Estimates for ideal, clean interfaces

tetragonal TaMoN (001)/hexagonal YGa2 (10-11) stack; ML-r2SCAN+rVV10; interface separation energy 1.4 J/m²
cubic NbRh3 (110)/cubic ZrW2 (110) stack; ML-r2SCAN+rVV10; interface separation energy 6.1 J/m²
orthorhombic FeAl6 (100)/rhombohedral CdCN2 (01-12) stack; ML-r2SCAN+rVV10 (remark: this method failed a lab check: work of separation); interface separation energy 1.2 J/m²
orthorhombic AlGaN2 (100) [wurtzite (11-20)]/orthorhombic NaMgF3 (010) stack; ML-r2SCAN+rVV10; interface separation energy 2 J/m²